Machine-learning estimates, not calculations

We ran ML-estimated HSE06 on the In_W-La_W complex in bulk 2H-WSe2 and found that its binding energy at E_F = the valence band's top is 0.94 eV.
When the Y_Si-Zn_Si pair in β-Si3N4 is calculated with ML-HSE06 (remark: shallow levels aren't counted), the transition level above valence band (+1/0) is 0.28 eV.
We ran surrogate HSE06 on the nearest-neighbour configuration of an interstitial O atom and a vacancy on the Ga sublattice in β-Ga2O3 (remark: shallow levels aren't counted) and found that its charge transition level (+1/0) below the conduction band minimum is 2.6 eV.
We ran surrogate HSE06 on the nearest-neighbour pair of the Re-on-Hf substitution and Li at an interstitial site in monoclinic HfO2 in P21/c and found that its defect-pair binding energy for Re_Hf(-2) + Li_i(0) → Re_Hf–Li_i(-2) is 1.16 eV.
When the nearest-neighbour pair of Ge substituting for Hf and Ga occupying one Hf site in HfZrO4 in Pc (an ordered alloy) is calculated with ML-estimated HSE06, the equilibrium binding energy at the conduction band's bottom is -0.43 eV.
When Pd atom at an interstitial site [+1] in Y2O3 (bixbyite) is calculated with ML-estimated r2SCAN, the energy barrier for diffusion (excluding formation) is 0.78 eV.
We ran ML-predicted HSE06 on a complex of Mg at a Zr site and an O atom at an interstitial site in monoclinic ZrO2 and found that its binding energy of the neutral pair is 1.25 eV.
We ran ML-predicted HSE06 on As substituting for O next to a Be_i interstitial in rutile GeO2 and found that its binding energy when E_F lies at mid-gap is 0.86 eV.
We ran ML-estimated HSE06 on the K_i-Si_i pair in diamond cubic Si in Fd-3m and found that its binding energy of the -1 complex is 1.2 eV.
When titanium replacing a silicon atom next to a manganese interstitial in 4H-SiC in P63mc is calculated with ML-predicted HSE06, the neutral-state association energy is 0.87 eV.
We ran estimated HSE06 on Mg on Al's site next to Ni on La's site in rhombohedral LaAlO3 and found that its binding energy (positive if they attract) (Mg_Al(-1) + Ni_La(-2) → Mg_Al–Ni_La(-3)) is -0.03 eV.
When Sn on the Zn sublattice with a single Be atom replacing Zn as its nearest neighbour in zinc-blende ZnSe is calculated with estimated HSE06, the complex binding energy with E_F at the valence band's top is 0.12 eV.
When Fe substituting for La as a nearest neighbour of the Lu_La substitutional defect in hexagonal La2O3 is calculated with estimated HSE06, the charge-neutral pair binding energy is 0.1 eV.
When Mg on B's site next to a vacancy of N in BN in F-43m is calculated with estimated HSE06 (remark: shallow levels aren't counted), the transition level above valence band (-1/-2) is 5.23 eV.
When the nearest-neighbour pair of substitutional Ta on the B site and Ti on the B sublattice in zinc-blende BAs is calculated with estimated HSE06, the binding energy (positive if they attract) (Ta_B(0) + Ti_B(0) → Ta_B–Ti_B(0)) is 0.37 eV.
We ran ML-predicted HSE06 on Mn_int [+4] in bixbyite In2O3 and found that its migration barrier is 1.32 eV.
When a Na_i interstitial beside Ag at a Zn site in cubic ZnS is calculated with ML-HSE06, the binding energy (positive if they attract) (Ag_Zn(-1) + Na_i(+1) → Ag_Zn–Na_i(0)) is 0.64 eV.
When substitutional Ga on the P site adjacent to Li occupying one In site in cubic InP in F-43m is calculated with estimated HSE06 (remark: shallow levels aren't counted), the transition level above valence band (0/-1) is 0.85 eV.
We ran estimated HSE06 on the first-neighbour pair formed by the Ga-on-Hf substitution and N on the O sublattice in hafnon, HfSiO4 and found that its energy gain upon Ga_Hf(-3) + N_O(-1) → Ga_Hf–N_O(-4) is -1.27 eV.
When the Al_Zn-Ca_Zn complex in wurtzite ZnO in P63mc is calculated with ML-HSE06, the neutral complex dissociation energy is 0.07 eV.
When P substituting for S next to Zn at a Mo site in molybdenite (MoS2) in P63/mmc is calculated with ML-predicted HSE06, the energy lowering upon pairing, P_S(-1) + Zn_Mo(0) + h⁺ → P_S–Zn_Mo(0) is 1.12 eV.
When substitutional Cd on the Al sublattice diffusing with a Al vacancy in the -4 charge state in AlAs (zinc-blende) is calculated with estimated r2SCAN, the migration energy is 1.89 eV.
When B substituting for Al paired with substitutional Zr on the Al site at nearest-neighbour distance in α-Al2O3 in R-3c is calculated with surrogate HSE06 (remark: shallow levels aren't counted), the transition level above valence band (+2/+1) is 0.49 eV.
When C in interstitial configuration with charge -2 in α-quartz SiO2 is calculated with ML-estimated r2SCAN, the diffusion barrier is 1.98 eV.